Surrogate-model predictions

Calculations on La on the Hf sublattice as a nearest neighbour of an empty Hf lattice site in monoclinic HfO2 with ML-HSE06 yield a binding energy of the pair in charge state 0 of 1.34 eV.
Calculations on Hf on Al's site next to interstitial Co in alpha-Al2O3 (space group R-3c) with ML-HSE06 yield a binding energy of the complex formed via Hf_Al(0) + Co_i(0) → Hf_Al–Co_i(0) of 1.52 eV.
Calculations on a complex of a S_C substitution and a chlorine atom at an interstitial site in 4H-SiC (space group P63mc) with estimated HSE06 yield a binding energy (Fermi level at the conduction band's bottom) of 0.75 eV.
Calculations on the Ge_Ga-Nb_Ga pair in monoclinic Ga2O3 with estimated HSE06 yield an equilibrium binding energy at the conduction band's bottom of 0.03 eV.